# Learned estimates of DFT results for possibly hypothetical materials

Calculations on CaSnO3/SrTiO3 on KTa0.25Nb0.75O3(001) with an ML model of a dielectric-dependent hybrid + spin-orbit coupling (remark: this method failed a lab check) yield a CBO (SrTiO$_3$ − CaSnO$_3$) of -0.35 eV.